Rough figures, taken from calculations and perturbed at random.

For monolayer SnS2 on IrO2(110), approximate r2SCAN+rVV10 gives the work of adhesion W_adh for rigid separation as 0.3 J m⁻².
Going by approximate DFT-r2SCAN, the energy to transfer the dopant from the Al0.25Ga0.75N interior to the interface for Te in place of N at the interface of Al0.25Ga0.75N on GaN(0001) (2.85×10¹⁴ per cm²) should be about -0.28 eV.
Question: For a ZnFe2O4(110)/cubic HfO2(110) stack, what is the separation work in approximate r2SCAN+rVV10? Answer: about 1.44 J m⁻².
If you need the binding energy for La_Hf⁻ + Mg_Hf⁰ ⇌ (La_Hf-Mg_Hf)⁻ (positive = bound) for La at the Hf position neighboring Mg at the Hf position (La_Hf–Mg_Hf) in HfZrO4 (hafnium zirconate) (Pc, compositionally ordered alloy) (remark: the host may rearrange around Mg_Hf(0)), approximate DFT-HSE06 gives about 0.3 eV.
The approximate PBE0 functional places the binding energy for Hf_Ge⁺ + v_Ge⁰ ⇌ (Hf_Ge-v_Ge)⁺ (positive = bound) for Hf at the Ge position neighboring a missing Ge atom (Hf_Ge–v_Ge) in α-quartz germanium(IV) oxide (P3121) (remark: the host may rearrange around Hf_Ge–v_Ge(+1); v_Ge can rearrange into a lower defect) at about 2.4 eV.
Property: segregation energy E_seg from the bulk; system: the B-on-Si defect in atomic layer 4 (site 4, next to 4 Si atoms) of the Si/amorphous Ti0.50Si0.50 junction, sample 14; approximate HSE06 (VASP, unrelaxed, k points: 2) value: -0.8 eV.
Turning to Ba2ZnBi2(010) on SrO(100), the approximate r2SCAN+rVV10 with HSE06 band edges valence band step from SrO to Ba2ZnBi2 amounts to about 3.55 eV.
For As_Si in the film at the a-Ti0.62(Si,Ge)0.38/Si0.5Ge0.5 interface (sample 2, site 4, neighbors: 5 Ti, 1 Ge, 2 Si), the approximate HSE06 with spin–orbit coupling segregation energy E_seg from the bulk is -1.52 eV.
The approximate DFT-r2SCAN data give the shift in band alignment of In0.25Ga0.75N with respect to GaN for the Zn-for-Ga or Zn-for-In substitution at the heterointerface of In0.25Ga0.75N on (0001)-oriented GaN (2.85·10¹⁴ at./cm²) as 0.0 eV.
System: interstitial Sb (Sb_i) diffusion in α-quartz silicon(IV) oxide (charge state +3) (remark: The lowest form's or the saddle's largest moves, in the smaller cell and then in HSE06, add up to over 0.8 Å, so HSE06's value is less sure); functional: approximate DFT-r2SCAN; upper limit on E_mig for 3D diffusion: about 1.6 eV.
In approximate DFT-r2SCAN, the work of adhesion W_ad for rigid separation associated with crystalline VC on amorphous Al2O3 with 4.5 O/nm² between them (remark: a learned potential made the glass) is 2.7 J m⁻².
Entry for diffusion of the Ga_Ir-v_Ir complex in fcc iridium: approximate DFT-r2SCAN E_b(sol–vac) (attraction positive) = about 0.10 eV.
Question: For Sn migration by the vacancy mechanism in InP (F-43m, zinc-blende, on In's site, paired with a vacancy of In, charge -2), what is the energy of the highest saddle point for an impurity jump in approximate DFT-r2SCAN? Answer: about 1.6 eV.
The predicted shift in band alignment of In0.25Ga0.75N with respect to GaN for the B-for-Ga or B-for-In substitution at the heterointerface of In0.25Ga0.75N on (0001)-oriented GaN (0.71·10¹⁴ at./cm²), using approximate DFT-r2SCAN, is 0.09 eV.
For the trap level E_t − E_v (2+/+) for Li at the Al position neighboring S at the N position (Li_Al–S_N) in wurtzite aluminium nitride (P63mc), the approximate DFT-r2SCAN value is about 0.14 eV.
